Formula  Symmetry  Theory  Interband ε2 (1.25 eV)
Sr₂MgRu  #220  ML-r2SCAN  19.9
ScAlP  #139  ML-r2SCAN+rVV10  15.7